Properties predicted by machine learning for real and hypothetical materials:

When Li in Ti at 800 K is calculated with ML-DFT (r2SCAN), the ΔG_seg at grain boundaries is -0.2 eV.